1. In0.1875Al0.6875Ga0.125As0.375P0.625/Al0.0625Ga0.9375As0.4375P0.5625 interface on a (001) GaAs substrate: ML-HSE06 + SOC (remark: this method failed a lab check) conduction band offset of Al0.0625Ga0.9375As0.4375P0.5625 with respect to In0.1875Al0.6875Ga0.125As0.375P0.625 0.19 eV
2. In0.375Al0.625As0.375P0.625/AlxGa1−xAs (x = 0.6875) interface on a (001) In0.0625Al0.9375As substrate: ML-HSE06 + SOC (remark: this method failed a lab check) conduction band offset of Al0.6875Ga0.3125As with respect to In0.375Al0.625As0.375P0.625 0.12 eV
3. InxGa1−xAs (x = 0.4375)/AlxGa1−xSb (x = 0.75) interface on a (001) GaSb substrate: ML-HSE06 + SOC (remark: this method failed a lab check) conduction band offset of Al0.75Ga0.25Sb with respect to In0.4375Ga0.5625As 1.31 eV
4. GaP0.6875Sb0.3125/Zn0.9375Mg0.0625S0.3125Se0.6875 on GaAs(001): ML-HSE06 + SOC (remark: this method failed a lab check) conduction band offset of Zn0.9375Mg0.0625S0.3125Se0.6875 with respect to GaP0.6875Sb0.3125 -0.20 eV
5. AlAs1−xSbx (x = 0.375)/In0.375Al0.5Ga0.125As interface on a (001) In0.5Al0.5As0.375P0.625 substrate: ML-HSE06 + SOC (remark: this method failed a lab check) conduction band offset of In0.375Al0.5Ga0.125As with respect to AlAs0.625Sb0.375 -0.14 eV
6. AlP0.8125Sb0.1875/In0.75Al0.25P on InP(001): ML-HSE06 + SOC (remark: this method failed a lab check) conduction band offset of In0.75Al0.25P with respect to AlP0.8125Sb0.1875 0.29 eV
7. In0.0625Al0.9375P/AlAs on GaAs0.125P0.875(001): ML-HSE06 + SOC (remark: this method failed a lab check) conduction band offset of AlAs with respect to In0.0625Al0.9375P 0.10 eV
8. In0.375Ga0.625As0.375Sb0.625/InxGa1−xP (x = 0.8125) interface on a (001) InP substrate: ML-HSE06 + SOC (remark: this method failed a lab check) conduction band offset of In0.8125Ga0.1875P with respect to In0.375Ga0.625As0.375Sb0.625 -0.04 eV